Rough figures, taken from calculations and perturbed at random.

Note that the approximate r²SCAN+rVV10 with HSE06 band edges hole barrier from the lower sheet into the upper for the 2D heterostructure ZrSeS/Mo$_{0.25}$W$_{0.75}$Se$_{2}$ (remark: this method failed a lab check: barrier for holes) is 1.00 eV.
Going by approximate hybrid DFT (HSE06), the metastable transition level below conduction band (+1/0) for Be on Ga's site next to Mg on Ga's site in wurtzite GaN (P63mc) (remark: the host may rearrange around Be_Ga–Mg_Ga(+1)) should be 2.20 eV.
For the C$_{\mathrm{Al}}$–Si$_{\mathrm{Al}}$ center in alpha-alumina, the transition level below conduction band (+3/+2) expected from approximate hybrid DFT (HSE06) is about 7.8 eV.
Within the approximate hybrid DFT (HSE06) approximation, the energy relative to the main interface site (in place of N, in the interior of GaN) for sulfur occupying the nitrogen site at the boundary between the Al$_{0.25}$Ga$_{0.75}$N layer and the underlying GaN(0001) (areal density 2.85 × 10¹⁴ cm⁻²) takes the value about 0.09 eV.
For Zn in place of Al, Ga or In at the interface of In0.5Al0.5As on In0.5Ga0.5As(001) (1.44×10¹⁴ per cm²), the energy relative to the main interface site (in place of Ga, in the fourth atomic layer of In0.5Ga0.5As) at the approximate hybrid DFT (HSE06) level of theory is 0.02 eV.
Applied to the Sr$_{\mathrm{Hf}}$–W$_{\mathrm{Hf}}$ center in monoclinic ordered Hf$_{0.5}$Zr$_{0.5}$O$_{2}$ (Pc, No. 7, ordered alloy) (remark: the host may rearrange around Sr_Hf–W_Hf(+2)), approximate hybrid DFT (HSE06) gives the metastable transition level above valence band (+2/+1) as about 1.01 eV.
Approximate hybrid DFT (HSE06) | Si on Al's site next to Y on Al's site in wurtzite AlN (P63mc) | binding energy (positive if they attract) (between neutral defects) | 0.47 eV
When the Y$_{\mathrm{Hf}}$–Zr$_{\mathrm{Hf}}$ center in monoclinic hafnium oxide (P2$_{1}$/c, No. 14) is treated with approximate PBE0, the transition level above valence band (0/-1) is 1.3 eV.
If you need the valence offset (film less substrate) for R-3 La4Ti3O12(10-14) on Fd-3m Si(100), approximate r²SCAN+rVV10 with HSE06 band edges gives -3.76 eV.
